Surrogate-model predictions

- HfO2 (space group P2_1/c, no. 14), N diffusing interstitially, monoclinic, charge state -3: ML-estimated DFT-r2SCAN migration barrier 2.34 eV